At the ML-r2SCAN level, orthorhombic SrCdI<sub>4</sub> (No. 63) shows an E<sub>f</sub> of -1.30 eV/atom. At the ML-r2SCAN level, monoclinic Ga<sub>4</sub>Fe<sub>2</sub>Pb<sub>6</sub>O<sub>21</sub> (No. 15) shows an E<sub>f</sub> of -1.38 eV/atom.